Surrogate-model predictions

* Pm-3m YbIn(111)/P42/mnm RuO2(110) interface: estimated r²SCAN+rVV10 interfacial work of separation 3.09 J m-2